At the ML-r2SCAN meta-GGA level, the neutral Sr vacancy (V(Sr)) in Pd₇Sr in P6₃/mmc, no. 194 (Sr-rich) shows an E_form of 4.8 eV.
At the ML-r2SCAN+rVV10 with HSE06 band edges level, the Sb vacancy (V(Sb)) in ordered In₀.₂₅Ga₀.₇₅Sb in C2, no. 5 (growth conditions most conducive to defect formation) (remark: further charges may be stable) shows a formation energy for E_F in the middle of the band gap of 2.1 eV.
According to ML-r2SCAN with hybrid band edges, the amorphous Ta₂Sr₂O₇/Ge interface (remark: a learned potential made the glass; this method failed a lab check) has an electron barrier from the semiconductor into the insulator of 2.5 eV.
According to ML-r2SCAN+rVV10, 2L-Sr₂Al₂S₅ (remark: this method failed a lab check) has an ideal work of separation of 0.30 J m⁻².
At the ML-r2SCAN meta-GGA level, amorphous La52Hf44Zr4 oxide (remark: a learned potential made the glass) shows an ε(0) of 23.
According to ML-r2SCAN+rVV10, Ni₂Pb₃Te₆ in C2/m, no. 12 has a modulus of rigidity of 18 GPa.
According to ML-HSE06 hybrid DFT, the (112̄0) facet of GaBi₃O₆ in R3̄, no. 148 (from the bulk band edges) has an ionization energy of 5.3 eV.
According to ML-optB86b-vdW, Sc₃SbO₆F₂ in Cmmm, no. 65 has a predicted bandgap energy of 3.1 eV.
According to ML-r2SCAN meta-GGA, RuPd5Sn2 in Pbam has an ω_p of 2.8 eV.
At the ML-r2SCAN+D3 level, a-GeSiTeSe (atomic ratio Ge:Si:Te:Se = 40:5:16:39) (remark: a learned potential made the glass) shows a formation energy of -0.1 eV atom⁻¹.
According to ML-HSE06+SOC, the InAs/GaSb₀.₅As₀.₅ heterojunction, strained to AlAs₀.₅Sb₀.₅ (001) (remark: this method failed a lab check) has a hole barrier from the first layer into the second layer of -0.2 eV.
According to ML-r2SCAN+U, Sc2MnTiO6 in P21/c (at 300 K) has a phonon thermal conductivity of the isotopically pure crystal of 4 W m-1 K-1.
At the ML-r2SCAN meta-GGA level, an OsZn electrode on amorphous Al₂O₃, with 4.5 O/nm² at the interface (remark: a learned potential made the glass; this method failed a lab check) shows an effective work function (EWF) of 4.8 eV.
At the ML-r2SCAN+rVV10 level, a P6₃/mmc AlTi₄N₃(0001)/P4₂/mnm SnO₂(100) stack, fit 2 (remark: this method failed a lab check) shows a work of separation W_sep of 5.4 J m⁻².
According to ML-r2SCAN meta-GGA, the (101) facet of Sn₂Zn₂Y₃La in F222, no. 22 has a r2SCAN E_ad(NH₃) of -1.2 eV.
According to ML-HSE06+SOC, the Cd₀.₅₆₂₅Zn₀.₄₃₇₅Se/CdS heterojunction, strained to InP (110) (remark: this method failed a lab check) has a hole barrier from the first layer into the second layer of 0.6 eV.
At the ML model of a dielectric-dependent hybrid+SOC level, the PbGeO₃/LaGa₀.₇₅Al₀.₂₅O₃ heterojunction, strained to SrTiO₃ (001) (remark: this method failed a lab check) shows an electron barrier from the first layer into the second layer of 3.9 eV.
According to an ML model of a dielectric-dependent hybrid+SOC, the Pb₀.₅Sr₀.₅ZrO₃/BaSnO₃ heterojunction, strained to SrZrO₃ (001) (remark: this method failed a lab check) has a hole barrier from the first layer into the second layer of 1.3 eV.
According to ML-r2SCAN+rVV10 with HSE06 band edges, As on S's site in ZnGa2S4 in I-42m (remark: further charges may be stable) has a (-/0) defect level above the top of the valence band of 1.5 eV.
At the ML-r2SCAN+rVV10 with HSE06 band edges level, the O vacancy (V(O)) in Sc₃AuO₆ in P1̄, no. 2 (remark: further charges may be stable) shows a (-/0) defect level above the top of the valence band of 2.7 eV.
According to ML-r2SCAN+rVV10, from the Fermi surface, Pt3C2 in P-3m1 has a direction-averaged plasma frequency of 5.9 eV.
At the ML-HSE06+D3 level, PbAgLiSiS₄ in I4̄, no. 82 shows a predicted bandgap energy of 2.3 eV.
At the ML-r2SCAN meta-GGA level, a solid solution of indium in palladium at a temperature of 600 K shows a GB segregation free energy of -0.1 eV.
According to ML-r2SCAN meta-GGA, one gallium and one scandium atom with their lattice sites swapped in Sr₆Sc₃Ga₅B₂Pd₃ in C2, no. 5 (charge: 0) has a defect formation energy E_form of a closely spaced antisite pair of 1.5 eV.